Estimates for ideal, clean interfaces

When ScSe(100) on top of Co2FeAl(110) is calculated with surrogate r²SCAN+rVV10, the ideal work of separation is 2.27 J/m2.
When NbAs(001) on top of cubic CdS(110) is calculated with surrogate r²SCAN+rVV10 (remark: this method failed a lab check: work of separation), the ideal work of separation is 2.32 J/m2.
We ran surrogate r²SCAN+rVV10 on P63/mmc Hf(10-11) on P-31m Ta2N(11-2-1) and found that its ideal work of separation is 5.29 J/m2.
We ran surrogate r²SCAN+rVV10 on Nb3Pt(110) on top of Mo2N(001) and found that its ideal work of separation is 4.26 J/m2.
We ran surrogate r²SCAN+rVV10 on Zr(0001) on top of scheelite-type PbWO4(101) (remark: this method failed a lab check: a work of adhesion's change between two substrates) and found that its ideal work of separation is 1.96 J/m2.
When TaAs2(20-1) on top of V3Sb(100) is calculated with surrogate r²SCAN+rVV10, the ideal work of separation is 3.1 J/m2.
We ran surrogate r²SCAN+rVV10 on MnGa(001) on top of CuSe2(101) and found that its ideal work of separation is 3.01 J/m2.
We ran surrogate r²SCAN+rVV10 on RhSi(111) on top of SnS2(0001) (remark: this method failed a lab check: work of separation) and found that its ideal work of separation is 1.6 J/m2.